{"compound": "Ba3SSe2", "space_group": "P21212", "method": "ML-r2SCAN+rVV10", "remark": "without LO-TO splitting", "highest phonon wavenumber at q = 0 (without LO–TO splitting) [cm-1]": 196}
{"compound": "amorphous SiO2/HfO2 stack with an oxide layer whose cations are 75% beryllium and 25% terbium", "method": "ML-r2SCAN", "remark": "a learned potential made the glass; this method failed a lab check; the HfO2 is largely crystalline", "ΔV_th [V]": -0.086}